Estimated by a model fitted to DFT

{"compound": "MgB2(10-10) grown on CuRhO2(10-14)", "method": "ML-r2SCAN+rVV10", "remark": "this method failed a lab check: work of separation", "work of separation (WoS) [J m⁻²]": 4.1}
{"compound": "AuZn(100) grown on BiOCl(001)", "method": "ML-r2SCAN+rVV10", "remark": "this method failed a lab check: work of separation", "work of separation (WoS) [J m⁻²]": 0.42}
{"compound": "Pm-3n Cr3Si(110) on Fm-3m TaN(100)", "method": "ML-r2SCAN+rVV10", "work of separation (WoS) [J m⁻²]": 4.33}
{"compound": "Al(111) grown on Ca2GeO4(100)", "method": "ML-r2SCAN+rVV10", "remark": "this method failed a lab check: work of separation", "work of separation (WoS) [J m⁻²]": 0.74}
{"compound": "Nb3Au(110) grown on Ti2AlN(0001)", "method": "ML-r2SCAN+rVV10", "work of separation (WoS) [J m⁻²]": 4.46}
{"compound": "ZrW2(110) grown on SrHg(110)", "method": "ML-r2SCAN+rVV10", "work of separation (WoS) [J m⁻²]": 2.49}
{"compound": "RbHoS2(0001) grown on Ba2ZnN2(110)", "method": "ML-r2SCAN+rVV10", "work of separation (WoS) [J m⁻²]": 0.31}
{"compound": "Ag2BaGeS4(001) grown on Ag3PS4(100)", "method": "ML-r2SCAN+rVV10", "work of separation (WoS) [J m⁻²]": 0.71}
{"compound": "Bi2Ru2O7(111) grown on CaPtO3(010)", "method": "ML-r2SCAN+rVV10", "remark": "this method failed a lab check: work of separation", "work of separation (WoS) [J m⁻²]": 2.15}
{"compound": "Ru5Si3(100) grown on HgIn(10-14)", "method": "ML-r2SCAN+rVV10", "work of separation (WoS) [J m⁻²]": 2.59}
{"compound": "BaPd(010) grown on LaPd3(100)", "method": "ML-r2SCAN+rVV10", "work of separation (WoS) [J m⁻²]": 1.82}
{"compound": "Sb2TeSe2(0001) grown on RbHoSe2(11-20)", "method": "ML-r2SCAN+rVV10", "work of separation (WoS) [J m⁻²]": 0.3}
{"compound": "AgCl(100) grown on Ba3P4(110)", "method": "ML-r2SCAN+rVV10", "work of separation (WoS) [J m⁻²]": 1.27}
{"compound": "CuAlTe2(110) grown on InGaAs2(112) [zincblende (110)]", "method": "ML-r2SCAN+rVV10", "work of separation (WoS) [J m⁻²]": 1.23}
{"compound": "PtSn2(110) grown on SnO(001)", "method": "ML-r2SCAN+rVV10", "remark": "this method failed a lab check: work of separation", "work of separation (WoS) [J m⁻²]": 0.45}
{"compound": "HoTl(110) grown on HfB2(0001)", "method": "ML-r2SCAN+rVV10", "work of separation (WoS) [J m⁻²]": 3.52}
{"compound": "P42/nmc ZrO2(100) on Fm-3m K2O(110)", "method": "ML-r2SCAN+rVV10", "work of separation (WoS) [J m⁻²]": 1.72}
{"compound": "K2S(111) grown on MnPS3(001)", "method": "ML-r2SCAN+rVV10", "work of separation (WoS) [J m⁻²]": 0.23}
{"compound": "Ta2O5(100) grown on ScPO4(110)", "method": "ML-r2SCAN+rVV10", "work of separation (WoS) [J m⁻²]": 1.07}
{"compound": "SrMg2N2(10-11) grown on Li2O(111)", "method": "ML-r2SCAN+rVV10", "work of separation (WoS) [J m⁻²]": 0.61}
{"compound": "Ru5Si3(010) grown on Ta3N5(001)", "method": "ML-r2SCAN+rVV10", "remark": "this method failed a lab check: work of separation", "work of separation (WoS) [J m⁻²]": 2.71}
{"compound": "ZrGe2(010) grown on TbMg(100)", "method": "ML-r2SCAN+rVV10", "work of separation (WoS) [J m⁻²]": 3.3}
{"compound": "Fm-3m LaSe(100) on Fm-3m MgO(100)", "method": "ML-r2SCAN+rVV10", "remark": "this method failed a lab check: work of separation", "work of separation (WoS) [J m⁻²]": 0.45}
{"compound": "ZrPtGe(100) grown on ZrSi(010)", "method": "ML-r2SCAN+rVV10", "work of separation (WoS) [J m⁻²]": 3.06}
{"compound": "Sr-terminated SrZrO3(101)–Cr(110) interface", "method": "ML-r2SCAN+rVV10", "remark": "this method failed a lab check: a work of adhesion's change between two substrates", "interfacial cleavage energy [J m⁻²]": 1.56}
{"compound": "Hf2Ge(112) grown on Nb2GaC(0001)", "method": "ML-r2SCAN+rVV10", "work of separation (WoS) [J m⁻²]": 4.34}
{"compound": "BaMoO3(111) grown on CuAu3(111)", "method": "ML-r2SCAN+rVV10", "work of separation (WoS) [J m⁻²]": 2.79}
{"compound": "I4/mcm CuAl2(110) on Fm-3m K2Te(111)", "method": "ML-r2SCAN+rVV10", "remark": "this method failed a lab check: work of separation", "work of separation (WoS) [J m⁻²]": 0.4}
{"compound": "NbIr3(110) grown on ZrSiS(001)", "method": "ML-r2SCAN+rVV10", "work of separation (WoS) [J m⁻²]": 2.3}
{"compound": "AlGaN2(010) [wurtzite (10-10)] grown on AgScO2(01-12)", "method": "ML-r2SCAN+rVV10", "work of separation (WoS) [J m⁻²]": 1.3}
{"compound": "Cs(100) grown on DyNiSb(100)", "method": "ML-r2SCAN+rVV10", "remark": "this method failed a lab check: work of separation", "work of separation (WoS) [J m⁻²]": 1.01}
{"compound": "SrVO3(110)–Mo(110) interface", "method": "ML-r2SCAN+rVV10", "remark": "this method has passed no lab check, and failed one on pairs that react", "interfacial cleavage energy [J m⁻²]": 2.33}